Predictions of a model fitted to DFT for real and hypothetical materials:

We ran ML-HSE06 with spin–orbit coupling on the interface of AlAs₀.₆₈₇₅P₀.₃₁₂₅ with Al₀.₁₈₇₅Ga₀.₈₁₂₅As₀.₈₁₂₅P₀.₁₈₇₅, pseudomorphic on GaAs(001) (remark: this method failed a lab check) and found that its valence band lineup (AlAs₀.₆₈₇₅P₀.₃₁₂₅ measured from Al₀.₁₈₇₅Ga₀.₈₁₂₅As₀.₈₁₂₅P₀.₁₈₇₅) is -0.5 eV. We ran ML-HSE06 with spin–orbit coupling on the interface of In₀.₅₆₂₅Al₀.₄₃₇₅As with Hg₀.₀₆₂₅Zn₀.₉₃₇₅Te, pseudomorphic on InP(001) (remark: this method failed a lab check) and found that its valence band lineup (In₀.₅₆₂₅Al₀.₄₃₇₅As measured from Hg₀.₀₆₂₅Zn₀.₉₃₇₅Te) is -0.4 eV. We ran ML-HSE06 with spin–orbit coupling on the interface of In₀.₈₁₂₅Ga₀.₁₈₇₅As with GaAs₀.₃₁₂₅Sb₀.₆₈₇₅, pseudomorphic on In₀.₃₇₅Ga₀.₆₂₅As(001) (remark: this method failed a lab check) and found that its valence band lineup (In₀.₈₁₂₅Ga₀.₁₈₇₅As measured from GaAs₀.₃₁₂₅Sb₀.₆₈₇₅) is -0.5 eV. We ran ML-HSE06 with spin–orbit coupling on GaAs0.0625P0.375Sb0.5625/AlAs0.1875Sb0.8125 on InP(001) (remark: this method failed a lab check) and found that its valence band lineup (GaAs₀.₀₆₂₅P₀.₃₇₅Sb₀.₅₆₂₅ measured from AlAs₀.₁₈₇₅Sb₀.₈₁₂₅) is 0.1 eV. We ran ML-HSE06 with spin–orbit coupling on MgS0.1875Se0.8125/In0.5Al0.5As on AlAs(110) (remark: this method failed a lab check) and found that its valence band lineup (MgS₀.₁₈₇₅Se₀.₈₁₂₅ measured from In₀.₅Al₀.₅As) is -1.8 eV. We ran ML-HSE06 with spin–orbit coupling on Al0.6875Ga0.3125As0.5P0.5/GaAs on Ge(110) (remark: this method failed a lab check) and found that its valence band lineup (Al₀.₆₈₇₅Ga₀.₃₁₂₅As₀.₅P₀.₅ measured from GaAs) is -0.6 eV. We ran ML-HSE06 with spin–orbit coupling on In0.4375Al0.1875Ga0.375As/Al0.125Ga0.875As on GaAs(001) (remark: this method failed a lab check) and found that its valence band lineup (In₀.₄₃₇₅Al₀.₁₈₇₅Ga₀.₃₇₅As measured from Al₀.₁₂₅Ga₀.₈₇₅As) is 0.1 eV. We ran ML-HSE06 with spin–orbit coupling on the interface of Si₀.₉₆₈₇₅Ge₀.₀₃₁₂₅ with Si₀.₆₈₇₅Ge₀.₂₈₁₂₅Sn₀.₀₃₁₂₅, pseudomorphic on Si₀.₅Ge₀.₅(001) (remark: this method failed a lab check) and found that its valence band lineup (Si₀.₉₆₈₇₅Ge₀.₀₃₁₂₅ measured from Si₀.₆₈₇₅Ge₀.₂₈₁₂₅Sn₀.₀₃₁₂₅) is -0.2 eV. When the interface of Zn₀.₅₆₂₅Cd₀.₄₃₇₅Se with Hg₀.₁₈₇₅Cd₀.₆₈₇₅Mg₀.₁₂₅S₀.₈₇₅Se₀.₁₂₅, pseudomorphic on ZnTe(001) is calculated with ML-HSE06 with spin–orbit coupling (remark: this method failed a lab check), the valence band lineup (Zn₀.₅₆₂₅Cd₀.₄₃₇₅Se measured from Hg₀.₁₈₇₅Cd₀.₆₈₇₅Mg₀.₁₂₅S₀.₈₇₅Se₀.₁₂₅) is 0.4 eV. We ran ML-HSE06 with spin–orbit coupling on the interface of indium phosphide with In₀.₃₇₅Ga₀.₆₂₅As₀.₃₇₅P₀.₆₂₅, pseudomorphic on GaAs(001) (remark: this method failed a lab check) and found that its valence band lineup (InP measured from In₀.₃₇₅Ga₀.₆₂₅As₀.₃₇₅P₀.₆₂₅) is -0.1 eV. When the interface of AlAs₀.₆₂₅P₀.₃₇₅ with Al₀.₈₇₅Ga₀.₁₂₅P, pseudomorphic on In₀.₀₆₂₅Ga₀.₉₃₇₅P(001) is calculated with ML-HSE06 with spin–orbit coupling (remark: this method failed a lab check), the valence band lineup (AlAs₀.₆₂₅P₀.₃₇₅ measured from Al₀.₈₇₅Ga₀.₁₂₅P) is 0.4 eV. We ran ML-HSE06 with spin–orbit coupling on the interface of gallium arsenide with Al₀.₁₂₅Ga₀.₈₇₅As, pseudomorphic on AlAs₀.₈₇₅Sb₀.₁₂₅(001) (remark: this method failed a lab check) and found that its valence band lineup (GaAs measured from Al₀.₁₂₅Ga₀.₈₇₅As) is 0.1 eV. We ran ML-HSE06 with spin–orbit coupling on the interface of GaAs₀.₉₃₇₅P₀.₀₆₂₅ with InAs₀.₃₁₂₅P₀.₆₈₇₅, pseudomorphic on In₀.₈₇₅Ga₀.₁₂₅P(110) (remark: this method failed a lab check) and found that its valence band lineup (GaAs₀.₉₃₇₅P₀.₀₆₂₅ measured from InAs₀.₃₁₂₅P₀.₆₈₇₅) is 0.2 eV. When the interface of silicon with Si₀.₉₆₈₇₅Ge₀.₀₃₁₂₅, pseudomorphic on Si₀.₃₇₅Ge₀.₆₂₅(001) is calculated with ML-HSE06 with spin–orbit coupling (remark: this method failed a lab check), the valence band lineup (Si measured from Si₀.₉₆₈₇₅Ge₀.₀₃₁₂₅) is 0.0 eV. When the interface of In₀.₉₃₇₅Ga₀.₀₆₂₅P with Al₀.₁₈₇₅In₀.₈₁₂₅Sb, pseudomorphic on InP(001) is calculated with ML-HSE06 with spin–orbit coupling (remark: this method failed a lab check), the valence band lineup (In₀.₉₃₇₅Ga₀.₀₆₂₅P measured from Al₀.₁₈₇₅In₀.₈₁₂₅Sb) is -1.4 eV. We ran ML-HSE06 with spin–orbit coupling on the interface of AlAs₀.₁₂₅Sb₀.₈₇₅ with indium arsenide, pseudomorphic on In₀.₂₅Al₀.₇₅As₀.₇₅Sb₀.₂₅(001) (remark: this method failed a lab check) and found that its valence band lineup (AlAs₀.₁₂₅Sb₀.₈₇₅ measured from InAs) is 0.2 eV.